Machine-learning estimates, not calculations

Pnma Ca2Ge(001) on Pnma GdGaO3(110) by ML-r2SCAN+rVV10 => work of separation 1.2 J/m²
R-3m Ba$_3$V$_2$O$_8$(0001) deposited on R-3 ZnTiO$_3$(0001) by ML-r2SCAN+rVV10 => work of separation 1.2 J/m²
Pm-3m LiTl(110) deposited on F-43m NiMnSb(111) by ML-r2SCAN+rVV10 => work of separation 1.9 J/m²
I4/mmm SrGa4(101) on F-43m InP(110) by ML-r2SCAN+rVV10 (remark: this method failed a lab check: work of separation) => work of separation 1.2 J/m²
R-3m CuInO$_2$(11-20) deposited on R-3m CsICl$_2$(01-12) by ML-r2SCAN+rVV10 => work of separation 0.5 J/m²
Pm-3n V$_3$Ge(110) deposited on Pm-3m SrTiO$_3$(110) by ML-r2SCAN+rVV10 (remark: this method failed a lab check: work of separation) => work of separation 2.6 J/m²
interface between In(101) and W5Si3-type W$_5$Si$_3$(101) by ML-r2SCAN+rVV10 (remark: this method has passed no lab check, and failed one on pairs that react) => work of separation 2.3 J/m²
P4/mmm NbRu(110) deposited on P4/mbm Nb$_3$B$_2$(100) by ML-r2SCAN+rVV10 => work of separation 5.1 J/m²
P6$_3$/mmc Er(0001) deposited on P-3m1 CaMg$_2$N$_2$(0001) by ML-r2SCAN+rVV10 (remark: this method failed a lab check: work of separation) => work of separation 1.8 J/m²
interface between Re(0001) and rhombohedral oxyfluoride-type YOF(0001) by ML-r2SCAN+rVV10 (remark: this method failed a lab check: a work of adhesion's change between two substrates) => work of separation 0.5 J/m²
Cmcm ZrSi(010) deposited on P-1 Nb$_2$Se$_9$(010) by ML-r2SCAN+rVV10 (remark: this method failed a lab check: work of separation) => work of separation 1.2 J/m²
Pm-3m Ba$_3$SnO(100) deposited on Cmcm LaRh(001) by ML-r2SCAN+rVV10 => work of separation 1.5 J/m²